Surrogate-model predictions.

## MgGa9Al2 (space group P6/mmm)
ML-DFT (r2SCAN) results
elastic stiffness C33: 82 GPa

## In7Te10 (space group R32)
ML-r2SCAN+rVV10 results
electron effective mass in the ab plane: 0.9 mₑ

## Sr2RhAl3P4 (space group P-4m2)
ML-DFT (r2SCAN) results
lowest plasmon frequency: 16 eV

## CsEuW2O8 (space group P63)
ML-DFT (r2SCAN) results
electron polaron binding energy Ep: 224 meV